Task: estimate the ML-r²SCAN+rVV10 with HSE06 band edges result for monolayer BiOBr in contact with Pb(111) (remark: this method failed a lab check).
Answer: electron barrier -0.4 eV

Q: What does ML-r2SCAN give for a (001)-oriented surface of La<sub>7</sub>GdTa<sub>8</sub>O<sub>8</sub>N<sub>16</sub> in Cm, #8?
A: The surface energy is 1.5 J/m².

Task: estimate the ML-r²SCAN+rVV10 with HSE06 band edges result for Rh(111) on Hf-terminated SrHfO<sub>3</sub>(010) (orthorhombic perovskite type).
Answer: electron barrier 2.9 eV

Q: What does ML-r2SCAN give for an isolated Si solute atom in Hg in P4<sub>1</sub>32, #213?
A: The heat of solution from its element is 1.0 eV.

Q: What does ML-r2SCAN give for Sn<sub>2</sub>Ir<sub>3</sub>Ge in R-3m, #166?
A: The plasma frequency is 5.6 eV.

Task: estimate the ML-r2SCAN result for YWN<sub>3</sub> in R3c, #161.
Answer: hole mass 1.5 m_e

Q: What does an ML model of a dielectric-dependent hybrid+SOC give for the interface of PbSnO<sub>3</sub> with PbZrO<sub>3</sub>, strained to LaScO<sub>3</sub> (001) (remark: this method failed a lab check)?
A: The electron barrier from the first layer into the second is 0.6 eV.

Q: What does ML-HSE06 give for PbMgCr2O8 in #164?
A: The predicted band gap is 3.6 eV.

Task: estimate the ML-vdW-DF3-opt2 result for a (110)-oriented surface of W<sub>2</sub>NbTe<sub>2</sub>S<sub>4</sub> in Cmcm, #63.
Answer: work function 5.0 eV

Q: What does ML-r²SCAN with HSE06's shift give for amorphous PTeSe (atomic ratio P:Te:Se = 11:24:65) (remark: a learned potential made the glass; this method failed a lab check)?
A: The predicted Tauc gap is 1.0 eV.

Task: estimate the ML-r2SCAN result for ErPdZn in Pmna (remark: 4f levels left out).
Answer: predicted band gap 0.0 eV

Task: estimate the ML-r²SCAN with hybrid band edges result for amorphous Ga0.8Ti0.2O1.6 on monolayer MoSe2 (remark: a learned potential made the glass; this method failed a lab check).
Answer: electron barrier 0.4 eV